Estimates, from a fitted model

For each compound: ML-estimated formation energy [eV/at.]; ML-estimated elastic modulus [GPa]; ML-estimated polycrystalline bulk modulus [GPa]; ML-estimated mean atomic volume [Å³]
Ga0.8Si0.2Pt | -0.62, 160, 186, 14.92
Rb3P (rubidium phosphide) | -0.34, 14, 14.4, 40.6
intermetallic Li2Mg [P63/mmc, No. 194] | -0.04, 19, 19.0, 21.6
intermetallic Au3Sn | -0.10, 60, 116, 18.26
K4Re6Cl13 (potassium rhenium chloride) | -1.12, 19, 17.9, 26.3
MoMgBa3Se3O13 | -2.20, 66, 50.0, 15.93
CsScF4 (cesium scandium fluoride) [P-6, No. 174] | -3.88, 52, 36.8, 17.72
Fe1.07Sb0.93O4 | -1.67, 260, 208, 10.89
MgGe3Pb9TeO19 | -1.50, 65, 55, 16.12
intermetallic Mg2Hf | -0.01, 90, 64, 22.1
Gd0.47Sm0.53ScO3 (gadolinium samarium scandium oxide) | -3.88, 220, 172, 12.74
Rb2SeBr6 | -1.03, 20, 16.1, 32.4
Na3YCr2N8 | -0.53, 90, 63, 13.53
Rb4WBr8 | -1.52, 15, 11.9, 36.1
Rb6TeI5Cl3 | -1.58, 15, 12.1, 41.9
Cr2Rb3Br3O12 | -1.14, 24, 18.8, 18.07
Ba4S9Sn3Br2 | -1.54, 41, 29.2, 29.2
Cs3HSe | -0.88, 18, 12.4, 38.7
intermetallic Yb0.92Y0.08Pd3 | -0.73, 130, 146, 16.47
SrH2O2 | -2.01, 48, 31.8, 11.96
intermetallic YbNiIr4 | -0.35, 250, 240, 15.64
Rb2P8O13 | -2.15, 33, 20.1, 16.21
Gd2Sn2S7 [Fd-3m] | -1.37, 90, 74, 22.1
intermetallic Ga3Pb | -0.02, 38, 47.4, 22.2